# Output of a DFT surrogate for materials that may not exist

Within ML-r2SCAN meta-GGA, strontium in cobalt at 650 K is found to have a segregation free energy at grain boundaries (ΔF_seg) of -1.99 eV.
Within ML-r2SCAN meta-GGA, selenium in nickel at 700 K is found to have a segregation free energy at grain boundaries (ΔF_seg) of -0.89 eV.
ruthenium in nickel at 550 K was studied in ML-r2SCAN meta-GGA, where its segregation free energy at grain boundaries (ΔF_seg) equals -0.23 eV.
Within ML-r2SCAN meta-GGA, Mn in Cu at 450 K is found to have a segregation free energy at grain boundaries (ΔF_seg) of -0.24 eV.